Predictions of a model fitted to DFT for materials that may not exist (not calculations).

Calculations on a neutral missing Cr atom in tetragonal Cr3Si (P42/n) (Cr-rich) with ML-r2SCAN yield a formation energy of 1.44 eV.

With ML-r²SCAN and HSE06, we obtain for SrSc2TiS6 (R-3) an electronic permittivity of 6.41.